ML estimates for known or invented materials.

When the Y0.5La0.5ScO3/SrSnO3 heterojunction on a (001) LaScO3 substrate is calculated with an ML model of a dielectric-dependent hybrid + SOC (remark: this method failed a lab check), the valence band offset (La0.5Y0.5ScO3 relative to SrSnO3) is 0.7 eV.
We ran ML-r2SCAN+rVV10 on (C12H14N2)Cl2 (R3c, #161) and found that its shear modulus G is 6 GPa.
We ran ML-hybrid DFT (HSE06) on LaV4Fe3Cl3O9 (Imma) and found that its predicted energy gap is 2.1 eV.
We ran ML-r2SCAN+rVV10 on the (010) surface of Pb4MnSb6S14 (P21/c) (from the bulk band edges) and found that its ionisation energy is 5.3 eV.
We ran ML-r2SCAN+rVV10 on InSbSe2 (Pm, #6) and found that its bulk modulus is 30 GPa.
When Ca3B2N4 (P21/c, #14) is calculated with ML-DFT (r2SCAN) (remark: without LO-TO splitting), the highest Γ-point phonon frequency is 1628 cm-1.
When the (10-1) surface plane of Al7Tl2Zn7MoP7Se11 (P1, #1) is calculated with ML-DFT (r2SCAN), the ionisation energy is 5.0 eV.
We ran ML-r2SCAN with hybrid band edges on amorphous Hf0.9Ca0.1O1.9 on InGaP2 (remark: a learned potential made the glass; this method failed a lab check) and found that its conduction band offset (Hf0.9Ca0.1O1.9 relative to InGaP2) is 2.1 eV.
We ran ML-DFT (r2SCAN) on TlPO2 (P3121, #152) and found that its optical dielectric constant is 4.4.
We ran ML-r2SCAN with HSE06 band edges on an As_N center in Si2(CN2)N2 (Aea2, #41) (remark: further charges may be stable) and found that its E(1+/0) - E_VBM is 1.3 eV.
When the (101) surface of MnAlAs (Pnma) is calculated with ML-DFT (r2SCAN), the workfunction is 4.2 eV.
When Sn7Pd9 (I4/mmm, #139) is calculated with ML-DFT (r2SCAN) (remark: without LO-TO splitting), the highest Γ-point phonon frequency is 192 cm-1.